# Output of a DFT surrogate for materials that may not exist

[ML-HSE06 hybrid DFT] Mg4Nb2O9 (space group P-3c1), Nb on Mg's site (remark: further charges may be stable): (0/1-) charge transition level above the VBM = 4.47 eV
[ML-r2SCAN+rVV10 with HSE06 band edges] monoclinic Sr3Si2As4 (space group No. 15), substitutional C on the As site (C_As) (remark: further charges may be stable): (0/1-) charge transition level above the VBM = 0.41 eV
[ML-r2SCAN with HSE06 band edges] CsGaP2 (space group P21), Ba on Cs's site (remark: further charges may be stable): (0/1-) charge transition level above the VBM = 1.81 eV
[ML-HSE06 hybrid DFT] monoclinic silver metaborate (space group No. 9), substitutional Ge on the B site (Ge_B) (remark: further charges may be stable): (0/1-) charge transition level above the VBM = 0.98 eV
[ML-r2SCAN meta-GGA] hexagonal gallium nitride (space group No. 186), substitutional Ba on the Ga site (Ba_Ga) (remark: further charges may be stable): (0/1-) charge transition level above the VBM = 1.11 eV
[ML-DD-RSH-CAM] magnesium oxide, substitutional Li on the Mg site (Li_Mg) (remark: further charges may be stable): (0/1-) charge transition level above the VBM = 1.84 eV
[ML-r2SCAN+rVV10 with HSE06 band edges] monoclinic ordered Sr3SbAs0.5P0.5 (space group No. 14), substitutional Ga on the P site (Ga_P) (remark: further charges may be stable): (0/1-) charge transition level above the VBM = 0.97 eV
[ML-HSE06 hybrid DFT] olivine-type Mg2GeSe4, substitutional Sb on the Ge site (Sb_Ge) (remark: further charges may be stable): (0/1-) charge transition level above the VBM = 1.80 eV
[ML-HSE06 hybrid DFT] tetragonal tin disulfide (space group No. 137), substitutional Ni on the Sn site (Ni_Sn) (remark: further charges may be stable): (0/1-) charge transition level above the VBM = 0.69 eV
[ML-r2SCAN with HSE06 band edges] monoclinic ordered Sc2Se0.5S2.5 (space group No. 12), substitutional Mn on the Sc site (Mn_Sc) (remark: further charges may be stable): (0/1-) charge transition level above the VBM = 0.81 eV
[ML-r2SCAN+rVV10 with HSE06 band edges] Ag3TaS4 (space group P-43m), Zr on Ta's site (remark: further charges may be stable): (0/1-) charge transition level above the VBM = 0.36 eV
[ML-r2SCAN with HSE06 band edges] tetragonal ordered BeTe0.5Se0.5 (space group No. 122), substitutional Br on the Se site (Br_Se) (remark: further charges may be stable): (0/1-) charge transition level above the VBM = 2.92 eV
[ML-HSE06 hybrid DFT] tetragonal magnesium boron nitride (space group No. 123), substitutional Be on the B site (Be_B) (remark: further charges may be stable): (0/1-) charge transition level above the VBM = 0.05 eV
[ML-HSE06 hybrid DFT] rhombohedral Rh3GaNa4S8 (space group No. 166), Na-on-Ga antisite (Na_Ga) (remark: further charges may be stable): (0/1-) charge transition level above the VBM = 0.22 eV
[ML-r2SCAN+rVV10 with HSE06 band edges] Cu3VSe4 (space group P-43m), Cu vacancy (remark: further charges may be stable): (0/1-) charge transition level above the VBM = 0.10 eV
[ML-HSE06 hybrid DFT] trigonal Nb3SBr7 (space group No. 156), H at an interstitial site (H_i) (remark: further charges may be stable): (0/1-) charge transition level above the VBM = 1.35 eV
[ML-r2SCAN with HSE06 band edges] monoclinic Ag2Al3LiSe4O2 (space group No. 14), Ag-on-Se antisite (Ag_Se) (remark: further charges may be stable): (0/1-) charge transition level above the VBM = 1.97 eV
[ML-HSE06 hybrid DFT] Ca2Th7O16 (space group R-3), V on Th's site (remark: further charges may be stable): (0/1-) charge transition level above the VBM = 3.20 eV
[ML-HSE06 hybrid DFT] monoclinic Ti3Si2Bi10O25 (space group No. 12), vacant O site (Va_O) (remark: further charges may be stable): (0/1-) charge transition level above the VBM = 3.25 eV
[ML-HSE06 hybrid DFT] ThGeP4O14 (space group P-1), O on Th's site (remark: further charges may be stable): (0/1-) charge transition level above the VBM = 2.42 eV
[ML-HSE06 hybrid DFT] cubic indium arsenide (space group No. 216), substitutional Mo on the As site (Mo_As) (remark: further charges may be stable): (0/1-) charge transition level above the VBM = 0.44 eV
[ML-HSE06 hybrid DFT] rhombohedral zinc metatitanate (space group No. 161), H at an interstitial site (H_i) (remark: further charges may be stable): (0/1-) charge transition level above the VBM = 4.29 eV
[ML-HSE06 hybrid DFT] triclinic Rb3GePSe7 (space group No. 2), substitutional Br on the Se site (Br_Se) (remark: further charges may be stable): (0/1-) charge transition level above the VBM = 1.36 eV
[ML-r2SCAN with HSE06 band edges] orthorhombic VMg2N3 (space group No. 36), substitutional Li on the Mg site (Li_Mg) (remark: further charges may be stable): (0/1-) charge transition level above the VBM = 0.48 eV
[ML-HSE06 hybrid DFT] Bi2NiSiS6 (space group Pnma), Sb on S's site (remark: further charges may be stable): (0/1-) charge transition level above the VBM = 1.00 eV
[ML-r2SCAN+rVV10 with HSE06 band edges] C10H11BrO2 (space group P21), Se on Br's site (remark: further charges may be stable): (0/1-) charge transition level above the VBM = 2.74 eV
[ML-HSE06 hybrid DFT] orthorhombic Cd2HgTe2Se (space group No. 36), substitutional N on the Te site (N_Te) (remark: further charges may be stable): (0/1-) charge transition level above the VBM = 0.04 eV
[ML-DD-RSH-CAM] orthorhombic GaTeCl (space group No. 58), Te-on-Cl antisite (Te_Cl) (remark: further charges may be stable): (0/1-) charge transition level above the VBM = 2.09 eV
[ML-r2SCAN+rVV10 with HSE06 band edges] cubic copper vanadium telluride (space group No. 215), H at an interstitial site (H_i) (remark: further charges may be stable): (0/1-) charge transition level above the VBM = 0.67 eV
[ML-r2SCAN with HSE06 band edges] rhombohedral Sr6CdHfB6O18 (space group No. 148), substitutional N on the O site (N_O) (remark: further charges may be stable): (0/1-) charge transition level above the VBM = 2.30 eV
[ML-r2SCAN with HSE06 band edges] tetragonal SnIn2ZnP4 (space group No. 121), substitutional Au on the Sn site (Au_Sn) (remark: further charges may be stable): (0/1-) charge transition level above the VBM = 0.58 eV
[ML-HSE06 hybrid DFT] orthorhombic CaLiN (space group No. 62), N-on-Ca antisite (N_Ca) (remark: further charges may be stable): (0/1-) charge transition level above the VBM = 1.46 eV